compound  space group  case  method  remark  result
ZrNi₃/6H-SiC(000-1) Schottky junction  -  -  ML-r²SCAN with HSE06 band edges  this method failed a lab check  n-type SBH 1.13 eV
junction between In₀.₅Al₀.₃₇₅Ga₀.₁₂₅As and GaAsSb (Sb fraction 0.5) grown on AlAs₀.₄₃₇₅Sb₀.₅₆₂₅(001)  -  -  ML-HSE06 with spin–orbit coupling  this method failed a lab check  valence band lineup (In₀.₅Al₀.₃₇₅Ga₀.₁₂₅As measured from GaAs₀.₅Sb₀.₅) -0.56 eV
BaGeB₂S₆ (11-2) surface  P1  from the bulk band edges  ML-HSE06  -  ionisation energy 6.60 eV
IrNi₃Co₂ (110) surface  Cmmm  -  ML-r2SCAN  -  E_surf 2.52 J/m^2
Cu₃Br₂Cl₄  R3m  -  ML-r²SCAN+rVV10  -  plasma frequency ωp 1.21 eV
MgLaAsSe  R-3m  at 300 kelvin  ML-r²SCAN+rVV10  -  phonon thermal conductivity of the isotopically pure crystal 5.6 W/mK
Co₁₀Ti₄Ce₃Ge₁₅  Fmm2  -  ML-r2SCAN  -  G 84 GPa
1L PtS₂ supported on NiAl(110)  -  -  ML-r²SCAN+rVV10 with HSE06 band edges  this method failed a lab check  n-type SBH 1.22 eV
NbTa₄HfN₅  R-3m  neutral V_N, N-rich limit  ML-r2SCAN  -  defect formation energy 1.80 eV
AgScO2  R-3m  -  ML-r2SCAN  -  electron effective mass m* 0.67 mₑ
Zn₂Mn₂Li₂O  Cmmm  -  ML-r2SCAN  -  estimated band-gap energy 0.00 eV
TiNi₂Ga/Si(111) Schottky junction, with interfacial S  -  -  ML-r²SCAN with HSE06 band edges  this method failed a lab check  n-type SBH 0.37 eV
junction between AlGaAs (Al fraction 0.1875) and InGaP (In fraction 0.375) grown on GaAs(001)  -  -  ML-HSE06 with spin–orbit coupling  this method failed a lab check  valence band lineup (Al₀.₁₈₇₅Ga₀.₈₁₂₅As measured from In₀.₃₇₅Ga₀.₆₂₅P) 0.33 eV
PbPt₂InTiCa  P-3m1  -  ML-r2SCAN  -  plasma frequency ωp 3.09 eV
Cu₂CaSb₂  I4₁/amd  Cuᵢ migration, ion charge: 1, path: the easiest  ML-r²SCAN on a learned potential's paths  -  activation energy for migration 0.24 eV
Mg₂Ge (magnesium germanide)  Fm-3m  -  ML-r2SCAN  -  G 48.2 GPa
Mg4V6N12S  I-43m  at 300 K  ML-r2SCAN  -  phonon thermal conductivity of the isotopically pure crystal 19.9 W/mK
Pt3Ge  P4/mbm  (201) surface  ML-RPBE  -  oxygen adsorption energy calculated with the RPBE functional 1.36 eV
Nd₆La₄Ba₅O₂₀  C2/c  -  ML-r2SCAN  -  total (electronic + ionic) dielectric constant 28.9
AlMg₂AgTe₄  I-42m  Be_Al  an ML model of the study of a defect (r²SCAN+rVV10, against HSE06's band edges)  further charges may be stable  ΔHf of the defect at EF = E_VBM + Eg/2 in its most favorable growth limit 0.17 eV
Ta₁₁O₂  P1  -  ML-r2SCAN  -  estimated band-gap energy 0.00 eV
RhAgKF₆  P312  -  ML-r2SCAN  -  formation energy per atom -1.97 eV per atom
Y4Mg3Be2Te3Se8  Fd-3m  Mg on Y's site, in the growth that favours it most  ML-r²SCAN with HSE06 band edges  further charges may be stable  defect formation energy at mid-gap 0.55 eV
ThHf₃Li₈O₁₂  C2  -  ML-r2SCAN  -  K0 94 GPa